Q: What does ML-DFT-r2SCAN give for VH2 on ZnSe(001)?
A: The interface energy is 1.0 J/m2.

Q: What does ML-DFT-r2SCAN give for TiRh3 on 3C-SiC(110)?
A: The interface energy is 1.6 J/m2.

Task: estimate the ML-DFT-r2SCAN result for the ZrRuSi/ZnO(10-10) interface.
Answer: interface energy -0.9 J/m2

Task: estimate the ML-DFT-r2SCAN result for the YRh2/CdTe(001) interface.
Answer: interface energy 0.2 J/m2

Task: estimate the ML-DFT-r2SCAN result for the Pd/CdSe(000-1) interface.
Answer: interface energy 0.4 J/m2

Task: estimate the ML-DFT-r2SCAN result for the Y3Si5/GaN(000-1) interface.
Answer: interface energy 0.3 J/m2

Task: estimate the ML-DFT-r2SCAN result for the NiBi2/Ge(110) interface.
Answer: interface energy 0.4 J/m2

Q: What does ML-DFT-r2SCAN give for the Pd/ZnO(10-10) interface?
A: The interface energy is 1.5 J/m2.

Q: What does ML-DFT-r2SCAN give for the HfOs/InAlAs2(001) interface?
A: The interface energy is 0.9 J/m2.

Q: What does ML-DFT-r2SCAN give for the Lu3Si5/Ga2AsP(110) interface?
A: The interface energy is 0.0 J/m2.

Q: What does ML-DFT-r2SCAN give for Sc5Si3 on 3C-SiC(001)?
A: The interface energy is 1.8 J/m2.

Q: What does ML-DFT-r2SCAN give for the TiSe/N-terminated diamond(001) interface?
A: The interface energy is 2.1 J/m2.